Surrogate-model predictions

ML-HSE06 predicts that a Ge_Zn substitution paired with a V_O vacancy in wurtzite ZnO in P63mc has a binding energy when E_F lies at the conduction band's bottom of 0.21 eV.

surrogate HSE06 gives C substituting for Si and one K atom in an interstitial position side by side in 4H-SiC a fixed-charge binding energy (q = +1) of 0.42 eV.

estimated HSE06 predicts that a nearest-neighbor pair of a Ni atom at an interstitial site and an extra, interstitial Li atom in monoclinic ZrO2 in P21/c has a E_B (neutral) of 0.55 eV.

ML-estimated HSE06 predicts that Be on Hf's site next to Ca on Zr's site in Hf0.5Zr0.5O2 in hafnia's polar orthorhombic form, with Hf and Zr in alternate (001) planes has an association energy for Be_Hf(0) + Ca_Zr(-2) → Be_Hf–Ca_Zr(-2) of 1.25 eV.

ML-HSE06 predicts that B on Al's site next to F on O's site in alpha-Al2O3 has an energy released by the reaction B_Al(-2) + F_O(-1) → B_Al–F_O(-3) of 1.8 eV.

ML-estimated HSE predicts that interstitial H next to interstitial vanadium (V, which isn't a vacancy) in monoclinic HfO2 in P21/c has a complex binding energy for H_{i}^{-1} + vanadium_{i}^{-1} -> (H_{i}–vanadium_{i})^{-2} (positive = bound) of 0.23 eV.

ML-HSE06 predicts that the nearest-neighbour pair of Hf occupying one Si site and one Y atom in place of a host Si atom in α-quartz SiO2 has a binding energy of the +1 complex of 0.75 eV.

estimated HSE06 gives a vacancy of Si next to interstitial Na in diamond cubic Si in Fd-3m a binding energy for v_Si(-2) + Na_i(+1) + e⁻ → v_Si–Na_i(-2) of 1.46 eV.

surrogate HSE06 predicts that the K_Ga substitutional defect adjacent to substitutional Cu on the Ga site in zinc-blende GaAs has a binding energy at E_F = the conduction band's bottom of -0.94 eV.

estimated HSE06 gives arsenic at a nitrogen site paired with lutetium at a silicon site in β-Si3N4 a binding energy (positive if they attract) (As_N(+2) + Lu_Si(+1) → As_N–Lu_Si(+3)) of 2.94 eV.

surrogate HSE06 predicts that a single N interstitial as a nearest neighbour of Hf occupying one Ga site in wurtzite GaN has a neutral-state association energy of 2.07 eV.

ML-HSE06 gives P on the Ge sublattice directly beside the S-on-O substitution in quartz-type GeO2 a binding energy evaluated at the host's own trapped hole's level of -1.42 eV.

ML-estimated HSE06 predicts that a complex of As occupying one Al site and the Mn_Al substitutional defect at nearest-neighbour separation in wurtzite AlN in P63mc has a charge-neutral pair binding energy of 1.72 eV.

ML-estimated hybrid DFT (HSE06) gives a pair made of a hafnium-on-silicon substitution and a vanadium-on-germanium substitution in zinc-blende Si0.5Ge0.5 in F-43m (an ordered alloy) a binding energy (positive if they attract) (between neutral defects) of 0.4 eV.

ML-HSE06 gives Fe replacing a Ga atom next to a N interstitial in beta-Ga2O3 a binding energy (positive if they attract) (Fe_Ga(-1) + N_i(-1) → Fe_Ga–N_i(-2)) of -0.1 eV.

ML-estimated HSE06 predicts that a complex of Mn at a Hf site and substitutional N on the O sublattice in HfSiO4 in I41/amd has a binding energy when E_F lies at mid-gap of 0.11 eV.